# Approximate values from a learned model for materials that may not exist (not simulated directly)

[ML-r2SCAN+rVV10 with HSE06 band edges] Ge(110) (Fd-3m)/LaTaO4(100) (P2_1/c) heterojunction: valence offset (film less substrate) = 4.3 eV
[ML-r2SCAN meta-GGA] Sn2Cu3Nb4Y6Te13 [P-42_1m, tetragonal]: shear modulus = 35 GPa
[ML-r2SCAN+rVV10] Al2HoLa3Ba4Si7 [R3m, rhombohedral]: bulk modulus = 51 GPa
[ML-r2SCAN+rVV10 with HSE06 band edges] Ba2ZnBi2(010) (Ibam) with a MoB2(10-14) (R-3m) overlayer (remark: this method failed a lab check): electron barrier = 0.1 eV
[ML-r2SCAN+rVV10] non-crystalline silver-germanium-tellurium-selenium (14 at.% Ag, 20 at.% Ge, 40 at.% Te and 26 at.% Se) (remark: a learned potential made the glass): formation energy = 0.0 eV/atom
[ML-r2SCAN meta-GGA] Al5ZnLa10 [Fmm2, orthorhombic]: plasma frequency = 1.8 eV
[ML-r2SCAN meta-GGA] PtCaGe [Pnma, orthorhombic], neutral Ca-site vacancy, Ca-rich: formation energy = 3.0 eV
[ML-r2SCAN+rVV10] In2Na2GeSe6 [Cc, monoclinic], (100)-oriented surface: surface energy = 0.4 J/m2
[ML-r2SCAN+rVV10] non-crystalline IGTO (Sn:In:Ga = 73:23:4) (remark: a learned potential made the glass): Young's modulus = 125 GPa
[ML-r2SCAN with HSE06 band edges] Lu4Hf3O12 [P-421c], Mg on Lu's site, in the growth that favours it most (remark: further charges may be stable): formation energy with Fermi level in mid gap = -0.1 eV
[ML-HSE06 hybrid DFT] CsBaH3 [R-3m], (01-12) surface, from the bulk band edges: ionization energy = 3.9 eV
[ML-HSE06 with spin–orbit coupling] junction between MgSe1−xTex (x = 0.375) and AlSb on ZnTe(001) (remark: this method failed a lab check): hole barrier from the first layer into the second = -1.6 eV
[ML-r2SCAN meta-GGA] Zn5Ba4Sr [P4/mmm, tetragonal]: estimated band gap = 0.0 eV
[ML-HSE06 hybrid DFT] Hf2SnN4 [P-3m1, trigonal], (0001)-oriented surface, from the bulk band edges: ionization energy = 6.6 eV
[ML-r2SCAN on a learned potential's paths] Hf2Sc2As3 [C2/m, monoclinic], diffusion of interstitial As, path: the easiest: migration barrier = 1.2 eV
[ML-r2SCAN meta-GGA] AlPd4La2Sb3 [P-4m2, tetragonal]: shear modulus = 33 GPa
[ML-DFT (PBEsol)] Y5O5N [P4/m, tetragonal]: phonon-limited resistivity at 300 K = 19 μΩ cm
[an ML model of a learned potential] non-crystalline silicon-antimony-selenium-sulfur (21 at.% Si, 16 at.% Sb, 23 at.% Se and 40 at.% S): density = 3.0 g/cm³
[ML-r2SCAN+rVV10] CdSrFr4Po4 [I222, orthorhombic]: bulk modulus = 12 GPa
[ML-r2SCAN+rVV10] Er6SrBaSe6O6 [Cmc2_1, orthorhombic]: formation energy = -3.0 eV/atom
[ML-r2SCAN with hybrid band edges] amorphous La0.8Tm0.2O1.5 on monolayer WS2 (remark: a learned potential made the glass; this method failed a lab check; 4f levels left out): electron barrier = 3.4 eV
[ML-r2SCAN meta-GGA] Bi4Sr3MgO12 [P-1, triclinic]: mean electron effective mass = 0.5 m_e
[ML-r2SCAN with HSE06 band edges] Ir2TaScSb2 [Pmn2_1, orthorhombic], Sc-site vacancy (remark: further charges may be stable): transition level above valence band (+1/0) = 0.2 eV
[ML-r2SCAN meta-GGA] In (indium metal) [I4/mmm, tetragonal], isolated Ru impurity: heat of solution from its element = 1.3 eV
[ML-r2SCAN meta-GGA] non-crystalline B0.66N0.34:H (3 at.% H, 3.420 g/cm3) (remark: a learned potential made the glass): static dielectric constant = 11
[ML-HSE06+D3] AsSeI [R3m, rhombohedral]: estimated band gap = 1.5 eV
[ML-r2SCAN meta-GGA] BaMg6Al2 [P4/mmm]: shear modulus = 25 GPa
[ML-r2SCAN with HSE06 band edges] perovskite bismuth indate [Pna2_1, orthorhombic], Ti incorporated on the Bi sublattice, in the growth that favours it most (remark: further charges may be stable): formation energy with Fermi level in mid gap = 1.7 eV
[ML-r2SCAN+rVV10] Si-terminated Ti3SiC2(0001) with an Al(111) overlayer (remark: this method failed a lab check): work of separation = 2.3 J/m²
[ML-r2SCAN meta-GGA] Ti5VS4 [P4/mmm]: plasma frequency = 3.0 eV
[ML-r2SCAN+rVV10] amorphous La38Si37Cu25 oxide (remark: a learned potential made the glass): formation energy = -3.0 eV/atom
[ML-r2SCAN+rVV10] MgIn2Se4 (magnesium indium selenide) [I-42m, tetragonal]: shear modulus = 17 GPa